Task: estimate the ML-r2SCAN+rVV10 result for the (001) surface of HoTlS3 (P21/m) (from the bulk band edges) (remark: 4f levels left out).
Answer: ionization potential 5.8 eV

Task: estimate the ML-DFT (r2SCAN) result for the (010) surface of KNa4F5 (C2/m) (from the bulk band edges).
Answer: ionization potential 7.0 eV

Task: estimate the ML-hybrid DFT (HSE06) result for the (101) surface of LiP2 (P21/c) (from the bulk band edges).
Answer: ionization potential 4.4 eV

Q: What does ML-r2SCAN+U give for the (100) surface of MnB4Te7 (Cmcm) (from the bulk band edges)?
A: The ionization potential is 4.9 eV.

Task: estimate the ML-r2SCAN+rVV10 result for the trigonal As2 Ba1 Mg2(0001) surface (P$\bar{3}$m1, No. 164) (from the bulk band edges).
Answer: ionization potential 4.0 eV

Q: What does ML-hybrid DFT (HSE06) give for the olivine-type Ca$_2$SiS$_4$(010) surface (from the bulk band edges)?
A: The ionization potential is 6.4 eV.

Q: What does ML-r2SCAN+U give for the monoclinic O8 P2 Ru1 Sr1(001) surface (C2/m, No. 12) (from the bulk band edges)?
A: The ionization potential is 3.6 eV.

Q: What does ML-hybrid DFT (HSE06) give for the orthorhombic Ca2 Mn1 S3(112) surface (Pnma, No. 62) (from the bulk band edges)?
A: The ionization potential is 5.4 eV.

Q: What does ML-r2SCAN+U give for the (10-1) surface of AsVO4 (C2/m) (from the bulk band edges)?
A: The ionization potential is 6.4 eV.

Task: estimate the ML-DFT (r2SCAN) result for the (001) surface of AgGe2AsS4 (I-42m) (from the bulk band edges).
Answer: ionization potential 5.2 eV

Task: estimate the ML-DFT (r2SCAN) result for the orthorhombic As1 B1 Si2(013) surface (I2$_1$2$_1$2$_1$, No. 24) (from the bulk band edges).
Answer: ionization potential 5.1 eV

Q: What does ML-hybrid DFT (HSE06) give for the monoclinic Ge2 K1 Mn1 O6(110) surface (C2/c, No. 15) (from the bulk band edges)?
A: The ionization potential is 6.5 eV.

Q: What does ML-DFT (r2SCAN) give for the rhombohedral Cs1 F6 Ir1(11$\bar{2}$0) surface (R$\bar{3}$, No. 148) (from the bulk band edges)?
A: The ionization potential is 7.1 eV.

Task: estimate the ML-hybrid DFT (HSE06) result for the (110) surface of InCrTaO6 (P42nm) (from the bulk band edges).
Answer: ionization potential 7.6 eV

Q: What does ML-hybrid DFT (HSE06) give for the orthorhombic O2 S3 Sn1 Y2(010) surface (Pnma, No. 62) (from the bulk band edges)?
A: The ionization potential is 6.8 eV.

Task: estimate the ML-r2SCAN+rVV10 result for the orthorhombic Br3 Cd1 Cs1(001) surface (Pnma, No. 62) (from the bulk band edges).
Answer: ionization potential 6.8 eV

Q: What does ML-DFT (r2SCAN) give for the tetragonal Al2 Fe1 Se4(001) surface (P$\bar{4}$2m, No. 111) (from the bulk band edges)?
A: The ionization potential is 6.1 eV.

Q: What does ML-DFT (r2SCAN) give for the tetragonal O4 Ru1 Sr1(112) surface (I4$_1$/a, No. 88) (from the bulk band edges)?
A: The ionization potential is 5.5 eV.

Q: What does ML-r2SCAN+rVV10 give for the triclinic Cl1 H8 Mn1 O2 P3 S10(100) surface (P$\bar{1}$, No. 2) (from the bulk band edges)?
A: The ionization potential is 5.7 eV.

Task: estimate the ML-hybrid DFT (HSE06) result for the triclinic C$_2$H$_7$GdO$_8$S(001) surface (P$\bar{1}$, No. 2) (from the bulk band edges).
Answer: ionization potential 8.2 eV

Q: What does ML-DFT (r2SCAN) give for the hexagonal In1 S7 V1 Y3(10$\bar{1}$0) surface (P6$_3$, No. 173) (from the bulk band edges)?
A: The ionization potential is 4.9 eV.

Task: estimate the ML-hybrid DFT (HSE06) result for the monoclinic Br6 Li1 Pu1(40$\bar{1}$) surface (C2/m, No. 12) (from the bulk band edges).
Answer: ionization potential 7.7 eV

Q: What does ML-r2SCAN+rVV10 give for the orthorhombic Ca3 In1 P3(101) surface (Pnma, No. 62) (from the bulk band edges)?
A: The ionization potential is 3.1 eV.

Task: estimate the ML-hybrid DFT (HSE06) result for the (10-1) surface of Ba4Mn3Ni2Pb6O15 (P-1) (from the bulk band edges).
Answer: ionization potential 3.7 eV

Task: estimate the ML-hybrid DFT (HSE06) result for the triclinic Ag2 F5(11$\bar{1}$) surface (P$\bar{1}$, No. 2) (from the bulk band edges).
Answer: ionization potential 9.3 eV

Q: What does ML-DFT (r2SCAN) give for the trigonal Gd1 In1 O6 Te1(2$\bar{1}$$\bar{1}$2) surface (P312, No. 149) (from the bulk band edges)?
A: The ionization potential is 7.4 eV.

Q: What does ML-hybrid DFT (HSE06) give for the triclinic Co2 O7 P2(001) surface (P$\bar{1}$, No. 2) (from the bulk band edges)?
A: The ionization potential is 8.1 eV.

Q: What does ML-hybrid DFT (HSE06) give for the orthorhombic Hg1 Mg2 Te3(110) surface (Cmc2$_1$, No. 36) (from the bulk band edges)?
A: The ionization potential is 6.0 eV.

Q: What does ML-r2SCAN+U give for the monoclinic O5 Sn1 V2(001) surface (Cc, No. 9) (from the bulk band edges)?
A: The ionization potential is 4.8 eV.

Q: What does ML-DFT (r2SCAN) give for the tetragonal Ca1 Mg3 S4(100) surface (I$\bar{4}$2m, No. 121) (from the bulk band edges)?
A: The ionization potential is 6.2 eV.

Q: What does ML-DFT (r2SCAN) give for the (010) surface of Tm3GaO6 (Cmc21) (from the bulk band edges) (remark: 4f levels left out)?
A: The ionization potential is 7.4 eV.

Task: estimate the ML-DFT (r2SCAN) result for the orthorhombic LaTaO$_4$(110) surface (from the bulk band edges).
Answer: ionization potential 6.1 eV